| Formula | Symmetry | Case | Method | Formation energy [eV] |
|---|---|---|---|---|
| stannite copper cadmium germanium sulfide | - | Vac_Cu× defect, Cu-rich | ML-r²SCAN+rVV10 | 0.5 |
| orthorhombic KAl4GeN3 | Cmcm | Vac_N× defect, N-rich | ML-r²SCAN | 4.9 |
| rhombohedral Sc5In2 | R-3m | Vac_Sc× defect, Sc-rich | ML-r²SCAN | 1.0 |
| hexagonal InTi5N4 | P63/mmc | Vac_N× defect, N-rich | ML-r²SCAN | 3.3 |
| Fe3Mg | Fm-3m | neutral Mg vacancy, Mg-rich | ML-r²SCAN | 1.3 |
| monoclinic K2CuAlF7 | C2/c | Vac_F× defect, F-rich | ML-r²SCAN | 4.2 |
| orthorhombic K2AuBi | Cmcm | Vac_Bi× defect, Bi-rich | ML-r²SCAN+rVV10 | 2.5 |
| TmHf4Se5S2 | F-43m | neutral S vacancy, S-rich | ML-r²SCAN+rVV10 | 4.2 |
| Am4Rh2Br4O7 | P-6 | neutral O vacancy, O-rich | ML-r²SCAN+rVV10 | 3.4 |
| tetragonal MgSnAs2 | I-42d | Vac_Mg× defect, Mg-rich | ML-r²SCAN+rVV10 | 3.8 |
| orthorhombic Rh5Mn3 | Cmmm | Vac_Rh× defect, Rh-rich | ML-r²SCAN | 1.8 |
| orthorhombic Sr2CaAs2 | Ibam | Vac_As× defect, As-rich | ML-r²SCAN | 3.9 |